Rough figures, taken from calculations and perturbed at random.

Approximate r²SCAN+rVV10 | I4/mmm La2BiO2(101) on Fm-3m PbS(111) (remark: this method failed a lab check: work of separation) | ideal work of separation | about 1.4 J/m2
If you need the mean segregation energy ΔE_seg per point defect for a Σ5(310) grain boundary in Ir with Cl for its roomy atom, approximate r²SCAN (Ansatz, on a learned potential's structure, mesh ang: 32) gives -3.0 eV.
Our approximate HSE06+SOC estimate of the conduction band step from ZnS₀.₂₅Se₀.₇₅ to MgS for the ZnS₀.₂₅Se₀.₇₅/MgS heterojunction, coherently strained to (110)-oriented GaAs is about 0.59 eV.
Method: approximate HSE06+SOC; property: electron barrier height shift; structure: substitutional B on Si site 1 (3 Hf and 2 Si neighbors) in the film of the amorphous Hf₀.₅₀Si₀.₅₀/Si contact (sample 3); value: -0.1 eV.
For a system consisting of O (interstitial) at the boundary between the GaAs layer and the underlying Ge(001) (1.55×10¹⁴ per cm²) (remark: a nearly equal site gives another shift), the approximate HSE06 segregation energy from bulk Ge is -0.14 eV.
The table lists the approximate r²SCAN highest solute-jump saddle-point energy Esp for V_O-mediated F_O diffusion in SiO₂ (silica) (P3₂21, #154, α-quartz, q=+1) (remark: r2SCAN's barrier changed by +0.31 eV from the smaller supercell to the larger, so it may not be converged in the cell's size; The r2SCAN search in 72 sites also met a path whose top is at only about 4.1 eV; At the highest saddle the closed shell isn't the lowest electronic state) as about 4.86 eV.
Based on approximate HSE06, the pair binding energy for Si_Al′ + Y_Al× → (Si_Al-Y_Al)′ (energy released on pairing) for Si on Al's site next to Y on Al's site in α-Al2O3 (R-3c) is estimated at about 0.9 eV.
In the case of Sb substituting for Ge in plane 2 (site 3, 1 Ge and 3 Si neighbors) at the a-Ti₀.₅₀(Si,Ge)0.50/Si₀.₅Ge₀.₅ interface, sample 11, the energy change on segregation from the bulk from approximate r²SCAN (VASP, relaxed, spin orbit: False) is -0.7 eV.
The approximate r²SCAN result for the 3D migration energy Em (upper bound) of Nᵢ migration in SrTiO₃ (strontium titanate) (I4/mcm, #140, tetragonal, q=+3) is about 0.3 eV.
Q: What is the approximate r²SCAN+rVV10 unrelaxed work of separation W_sep for Al(110)/1L-WS₂? A: about 0.0 J/m2.
Checked the approximate r²SCAN vacancy–solute binding energy (positive values indicate attraction) for V_Ta-mediated Ti_Ta diffusion in Ta (tantalum) (Im-3m, #229, bcc) and got about 0.20 eV.
At the approximate r²SCAN+rVV10 with HSE06 band edges level, the Schottky barrier Φn for cubic TaIr₃(100)/cubic FeSi(100) (remark: this method failed a lab check: a barrier's change between two metals on one substrate) is about 0.75 eV.
Property: (0/2+) defect level below the bottom of the conduction band; system: the vacancy-Si pair (VO–SiHf) in HfZrO₄ (HZO) (Pc, #7, an ordered alloy); approximate HSE06 value: about 1.3 eV.
If you need the Schottky barrier Φp for cubic LaH₂(110)/SiO₂(100) (P4₁2₁2) (remark: this method failed a lab check: a barrier's change between two metals on one substrate), approximate r²SCAN+rVV10 with HSE06 band edges gives about 5.58 eV.
We report the approximate r²SCAN migration energy barrier Em parallel to the (1 0 -1) plane for Al migration by the vacancy mechanism in TiO2 (I41/amd, anatase, on Ti's site, paired with a vacancy of Ti, charge -5) (remark: The guest and the vacancy have formal charges of one sign, so they may repel, and be kept together only by the definition) as 1.86 eV.
As for Cmc21 HfGeTe4(010) on F-43m BP(110), the valence band step from BP to HfGeTe₄ with approximate r²SCAN+rVV10 with HSE06 band edges comes out at about 1.26 eV.
Estimated (2-/-) defect level above the top of the valence band for the Zn-Be pair (ZnAl–BeAl) in AlN (aluminum nitride) (approximate HSE06): about 1.47 eV.
Modelling crystalline Mo3TiN4 on amorphous ZrO2 with 4.5 O/nm² between them (remark: a learned potential made the glass) with approximate r²SCAN, one finds that the unrelaxed work of separation is about 4.85 J/m2.
